Surrogate-model predictions

Q: What does ML-r2SCAN+rVV10 give for Ta2GaC(0001) grown on TiSi2(001) (Cmcm)?
A: The work of separation (WoS) is 4.6 J m-2.

Task: estimate the ML-r2SCAN+rVV10 result for Pd(111) on Ta-terminated Ta2AlC(0001) (remark: this method has passed no lab check, and failed one on pairs that react).
Answer: interfacial cleavage energy 5.45 J m-2

Task: estimate the ML-r2SCAN+rVV10 result for YAg(100) grown on ZnGa2S4(100) (remark: this method failed a lab check: work of separation).
Answer: work of separation (WoS) 2.89 J m-2

Q: What does ML-r2SCAN+rVV10 give for CuGaO2(01-12) grown on AgLaOS(001)?
A: The work of separation (WoS) is 0.84 J m-2.

Task: estimate the ML-r2SCAN+rVV10 result for TiSi2(010) (Cmcm) grown on MoN(10-10).
Answer: work of separation (WoS) 3.35 J m-2

Task: estimate the ML-r2SCAN+rVV10 result for ScRh3(110) grown on Cr3C2(001).
Answer: work of separation (WoS) 4.99 J m-2

Q: What does ML-r2SCAN+rVV10 give for Ca2Ge(001) grown on Rb2S3(110)?
A: The work of separation (WoS) is 0.98 J m-2.

Q: What does ML-r2SCAN+rVV10 give for Ga(010) on SnO2(101) (rutile structure) (remark: this method failed a lab check: a work of adhesion's change between two substrates)?
A: The interfacial cleavage energy is 2.03 J m-2.

Task: estimate the ML-r2SCAN+rVV10 result for ScPt3(100) grown on AgBr(100) (remark: this method failed a lab check: work of separation).
Answer: work of separation (WoS) 1.56 J m-2

Q: What does ML-r2SCAN+rVV10 give for Co2FeAl(111) grown on NbP(001)?
A: The work of separation (WoS) is 4.74 J m-2.

Q: What does ML-r2SCAN+rVV10 give for MgAu(111) grown on PtTe(0001)?
A: The work of separation (WoS) is 1.06 J m-2.

Q: What does ML-r2SCAN+rVV10 give for SmRh(100) grown on RuO2(101)?
A: The work of separation (WoS) is 4.46 J m-2.

Task: estimate the ML-r2SCAN+rVV10 result for P4/mmm MnGa(001) on F-43m ScNiSb(100) (remark: this method failed a lab check: work of separation).
Answer: work of separation (WoS) 2.66 J m-2

Task: estimate the ML-r2SCAN+rVV10 result for TeO3(01-12) grown on rhombohedral LaAlO3(11-20).
Answer: work of separation (WoS) 3.15 J m-2

Task: estimate the ML-r2SCAN+rVV10 result for F-43m BeS(100) on Pnma ScAlO3(100).
Answer: work of separation (WoS) 1.61 J m-2

Task: estimate the ML-r2SCAN+rVV10 result for Zr3Te(110) grown on Mg2GeO4(110) (remark: this method failed a lab check: work of separation).
Answer: work of separation (WoS) 3.08 J m-2

Task: estimate the ML-r2SCAN+rVV10 result for C2/m BaBiO3(111) on P3121 Te(10-10).
Answer: work of separation (WoS) 0.74 J m-2

Q: What does ML-r2SCAN+rVV10 give for Ag2BaSnSe4(010) grown on ZnF2(110)?
A: The work of separation (WoS) is 0.49 J m-2.

Q: What does ML-r2SCAN+rVV10 give for TaC(100) grown on ZrRu(110)?
A: The work of separation (WoS) is 3.35 J m-2.

Task: estimate the ML-r2SCAN+rVV10 result for Au(111) grown on rhombohedral LaAlO3(01-12) (remark: this method failed a lab check: work of separation).
Answer: work of separation (WoS) 0.95 J m-2

Task: estimate the ML-r2SCAN+rVV10 result for RbTbSe2(10-14) grown on tetragonal GeO2(100).
Answer: work of separation (WoS) 0.52 J m-2

Task: estimate the ML-r2SCAN+rVV10 result for TaN(11-20) (P-6m2) grown on MgCu2(111).
Answer: work of separation (WoS) 3.15 J m-2

Q: What does ML-r2SCAN+rVV10 give for Pt(110) grown on cubic C(111) (remark: this method failed a lab check: work of separation)?
A: The work of separation (WoS) is 4.89 J m-2.

Q: What does ML-r2SCAN+rVV10 give for Pm-3m VRh3(100) on Fdd2 Sr3P4(110) (remark: this method failed a lab check: work of separation)?
A: The work of separation (WoS) is 2.64 J m-2.